A: iridium nickel oxide (Ir₀.₄₇Ni₀.₅₃O₂) has an ML-estimated elastic stiffness c_11 of 310 GPa.

A: EuCo₂In intermetallic has an ML-estimated elastic stiffness c_11 of 130 GPa.